Y₄Sn₃S in #139
functional: ML-r2SCAN meta-GGA
elastic constant C44: 19.7 GPa

F8H4SrO4 in P2/c
functional: ML-r2SCAN+rVV10
elastic constant C44: 11.0 GPa

MgB₂Te₄ in #166
functional: ML-r2SCAN+rVV10
elastic constant C44: 7.9 GPa

MgTi₂N in #65
functional: ML-r2SCAN meta-GGA
elastic constant C44: 62.0 GPa

Sr5AuV2 in P3
functional: ML-r2SCAN meta-GGA
elastic constant C44: 11.6 GPa

Mg₂Rh₄InSn in #123
functional: ML-r2SCAN meta-GGA
elastic constant C44: 94.9 GPa

Ti4SiSb2 in P4/mmm
functional: ML-r2SCAN meta-GGA
elastic constant C44: 53.0 GPa

CeCr₂GeS₅ in #160
functional: ML-r2SCAN meta-GGA
elastic constant C44: 28.4 GPa

ScIn₁₆Ir₁₂ in #217
functional: ML-r2SCAN meta-GGA
elastic constant C44: 43.7 GPa

C₁₂H₈N₂O₅ in #15
functional: ML-r2SCAN+rVV10
elastic constant C44: 6.2 GPa

GeCo4Cu in F-43m
functional: ML-r2SCAN meta-GGA
elastic constant C44: 81.5 GPa

Sc₅ZrSe₆ in #12
functional: ML-r2SCAN meta-GGA
elastic constant C44: 62.5 GPa

Mg3Au2Ni7 in R-3m
functional: ML-r2SCAN meta-GGA
elastic constant C44: 51.9 GPa

Ca₂LaRe₃Si₉ in #59
functional: ML-r2SCAN meta-GGA
elastic constant C44: 81.7 GPa

Ir₄Zn₂Al₃ in #139
functional: ML-r2SCAN meta-GGA
elastic constant C44: 119.1 GPa

SrYIn2 in P4/mmm
functional: ML-r2SCAN meta-GGA
elastic constant C44: 40.2 GPa